A fitted model's guesses for real and hypothetical materials.

## PdScNbO6 [P42nm]
ML-r²SCAN results
electron band mass: 0.8 m0